Surrogate-model predictions for real and hypothetical materials

We ran an ML model of a dielectric-dependent hybrid+SOC on the junction between β-Al1.25In0.5Ga0.25O3 and β-Ga1.75In0.25O3, pseudomorphic on β-Al1.5In0.25Ga0.25O3(−201) (remark: this method failed a lab check) and found that its valence-band offset (β-Al1.25In0.5Ga0.25O3 minus β-In0.25Ga1.75O3) is -0.04 eV.